- glassy Si$_{0.62}$Zn$_{0.26}$Al$_{0.12}$O$_{1.68}$: ML-r2SCAN+rVV10 (remark: a learned potential made the glass) mass density 2.90 g/cm^3
- glassy Al$_{0.64}$Hf$_{0.18}$La$_{0.18}$O$_{1.59}$: ML-r2SCAN+rVV10 (remark: a learned potential made the glass) mass density 5.18 g/cm^3
- amorphous Si91Mo9 oxide: ML-r2SCAN+rVV10 (remark: a learned potential made the glass) mass density 2.46 g/cm^3
- glassy Si$_{0.51}$Al$_{0.3}$Hf$_{0.19}$O$_{1.85}$: ML-r2SCAN+rVV10 (remark: a learned potential made the glass) mass density 3.78 g/cm^3
- glassy Pb$_{0.44}$Al$_{0.34}$Sr$_{0.22}$O$_{1.17}$: ML-r2SCAN+rVV10 (remark: a learned potential made the glass) mass density 6.08 g/cm^3
- melt-quenched amorphous Fe$_{0.82}$Zr$_{0.05}$Si$_{0.05}$B$_{0.08}$: ML-DFT (r2SCAN) (remark: a learned potential made the glass) mass density 7.31 g/cm^3
- glassy As$_{0.04}$Se$_{0.96}$: ML-r2SCAN+rVV10 (remark: a learned potential made the glass) mass density 4.19 g/cm^3
- glassy Ti$_{0.69}$Hf$_{0.23}$Nb$_{0.08}$O$_{2.04}$: ML-r2SCAN+rVV10 (remark: a learned potential made the glass) mass density 5.36 g/cm^3
- amorphous Al24Te50S26: ML-r2SCAN+rVV10 (remark: a learned potential made the glass) mass density 4.41 g/cm^3
- glassy Sc$_{0.65}$Sr$_{0.22}$Zr$_{0.13}$O$_{1.455}$: ML-r2SCAN+rVV10 (remark: a learned potential made the glass) mass density 4.22 g/cm^3
- amorphous Si71Cu16Ca13 oxynitride with 32% N: ML-r2SCAN+rVV10 (remark: a learned potential made the glass) mass density 2.97 g/cm^3
- glassy Ni$_{0.52}$Nb$_{0.04}$B$_{0.44}$: ML-DFT (r2SCAN) (remark: a learned potential made the glass) mass density 7.43 g/cm^3